| crystal | space group | method | remark | result |
|---|---|---|---|---|
| CaCu2O4 (021) | Cmmm | an ML model of the study of adsorption in HSE06+D4 (starting from r2SCAN's structures) | - | OH adsorption energy (HSE06+D4) 1.76 eV |
| Ir(111)/BeO(11−20) (wurtzite type) interface | - | ML-r2SCAN+rVV10 with HSE06 band edges | - | Schottky barrier Φn 5.76 eV |
| cubic vacancy-ordered double perovskite Rb2SnI6 (111) | - | ML-DFT (r2SCAN) | - | ionisation energy 5.99 eV |
| Ta4NiBa | P-4m2 | ML-DFT (r2SCAN) | - | modulus of elasticity in shear 28.5 GPa |
| Zn3Cd3Si2O10 | P6_3mc | ML-DFT (r2SCAN) | - | mean κ_lat at 300 K with no phonon–isotope scattering (r2SCAN phonon BTE) 3.08 W/m·K |
| cubic Au(110)/cubic Li2Te(111) contact | - | ML-r2SCAN+rVV10 with HSE06 band edges | this method failed a lab check | Schottky barrier Φn 1.51 eV |
| P63mc ZnO(10-10) on Pnma SrCaSi(001) | - | ML-r2SCAN+rVV10 with HSE06 band edges | - | valence band offset ΔEv (positive if lower in SrCaSi) -2.66 eV |
| BaSr2Au2 (10-1) | P2_1/m | ML-DFT (r2SCAN) | - | work function Φ 2.49 eV |